Wherever a method is named below, the value is a machine-learned estimate of what it would give, not a calculation or measurement. Some random noise has been added.

For the Pt_i defect at the interface that Si(111) forms with Mo (bcc) (remark: an idealized interface), the interfacial dopant segregation energy at the surrogate r²SCAN level of theory is -2.67 eV.
Surrogate r²SCAN segregation energy for one Li atom in an interstitial position placed at the Sn-on-Ge(111) interface (remark: an idealized interface): -0.8 eV.
The surrogate r²SCAN prediction for the segregation energy (best interface site versus semiconductor bulk, negative values favour pile-up) of interstitial Hf located at the SiGe(001)/Be (hcp) boundary (remark: an idealized interface) is -2.69 eV.
In the case of P substituting for Si located at the Si(001)/a-Ga0.7La0.3O1.5 boundary (remark: an idealized interface; a learned potential made the glass), the segregation energy (negative when the best interface site is more stable than a site inside the semiconductor) from surrogate r²SCAN is -0.58 eV.
For YGe (CrB type) on Si(111) with the Cr_i defect at the interface (remark: an idealized interface), we find the surrogate r²SCAN bulk-to-interface segregation energy to be -1.5 eV.
In this work, the bulk-to-interface segregation energy for the a-Ga0.7La0.3O1.5/Si(001) heterointerface hosting a single O interstitial (remark: an idealized interface; a learned potential made the glass) at the surrogate r²SCAN level is about -1.3 eV.
The segregation energy per atom (most stable interface position minus a position inside the semiconductor) obtained with surrogate r²SCAN for the a-Lu2O3/Ge(001) interface with one Sc atom in an interstitial position (remark: an idealized interface; a learned potential made the glass) is -3.9 eV.
Property: segregation energy (final minus initial energy as the dopant leaves the semiconductor interior for the best interface site); system: a single S atom replacing Si at the interface of Si(001) with an overlayer of a-Al2Ti2O7 (remark: an idealized interface; a learned potential made the glass); surrogate r²SCAN value: -1.26 eV.
Note on the ScSb (relaxed from COD 1527139)/Ge(001) interface with the Au interstitial (remark: an idealized interface): dopant segregation energy (positive if the dopant prefers the semiconductor interior to every interface site) with surrogate r²SCAN is -2.1 eV.
Within the surrogate r²SCAN approximation, the dopant segregation energy for the Ti3Pt5/Si(111) interface with substitutional Bi (remark: an idealized interface) takes the value -1.0 eV.
What does surrogate r²SCAN give for the bulk-to-interface transfer energy (dopant energy at the best interface site minus that in the semiconductor) of an interstitial Ag atom placed at the Pt2Si-on-SiGe(001) interface (remark: an idealized interface)? -1.8 eV.
